Output of a DFT surrogate for materials that may not exist (not calculations).

[ML-r2SCAN+rVV10] orthorhombic BaAg2ThS4 [I222], temperature: 300 K: isotope-pure lattice thermal conductivity (LTC) = 0.96 W/m-K
[ML-r2SCAN] CaPbNb2O8 [I-4]: modulus of elasticity in shear = 33.1 GPa
[ML-r2SCAN] a-GeScOx (Ge:Sc = 91:9) (remark: a learned potential made the glass): predicted band gap including tail states = 3.70 eV
[ML-HSE06] monoclinic K3LiOsO4 [C2/c]: predicted band gap = 2.28 eV
[ML-PBEsol+SOC] triclinic TaSi2N4 [P-1]: room-temperature resistivity = 45.2 μΩ·cm
[ML-r2SCAN] tetragonal Y3Zn5Ag5Ru [P4/nmm]: plasma energy ħω_p = 4.08 eV
[ML-r2SCAN] monoclinic BaErAgS3 [C2/m], neutral Ag-site vacancy, silver-rich environment: ΔE_f = 0.56 eV
[ML-HSE06] Sr2In2HgSbAs2P [C2/m]: ε_inf = 11.6